# Approximate values from a learned model (not simulated directly)

compound & symmetry & system & functional & impurity solution energy relative to its pure element [eV] \\
\hline
fcc copper & - & single chromium impurity atom & ML-r2SCAN & 0.62 \\
elemental antimony (Sb) & Fm-3m, No. 225 & single scandium impurity atom & ML-r2SCAN & -1.28 \\
bcc vanadium metal & - & single zirconium impurity atom & ML-r2SCAN & 1.18 \\
Ni & Fm-3m & dilute Pd solute & ML-r2SCAN & 0.34 \\
Ag & P63/mmc & dilute Au solute & ML-r2SCAN & -0.05 \\
platinum (Pt) & P6$_{3}$/mmc, No. 194 & single strontium impurity atom & ML-r2SCAN & -0.73 \\
elemental tin (Sn) & I4$_{1}$/amd, No. 141 & single silver impurity atom & ML-r2SCAN & 0.42 \\
Ti & I4/mmm & dilute Ir solute & ML-r2SCAN & -1.85 \\
Rh & Fm-3m & dilute V solute & ML-r2SCAN & -1.73 \\
Tm & P63/mmc & dilute Mn solute & ML-r2SCAN & 0.57 \\
La & P63/mmc & dilute Si solute & ML-r2SCAN & -1.04 \\
elemental phosphorus (P) & R-3m, No. 166 & single zinc impurity atom & ML-r2SCAN+rVV10 & 0.53 \\
elemental silicon (Si) & I4$_{1}$/amd, No. 141 & single cobalt impurity atom & ML-r2SCAN & 0.37 \\
fcc elemental gallium & - & single lanthanum impurity atom & ML-r2SCAN & -0.77 \\
bcc elemental tantalum & - & single aluminum impurity atom & ML-r2SCAN & -0.41 \\